Q: What does ML-r²SCAN give for a-Y0.38Sc0.3Ti0.18Si0.14O1.66 (remark: a learned potential made the glass)?
A: The formation energy per atom (ΔEf) is -3.46 eV atom⁻¹.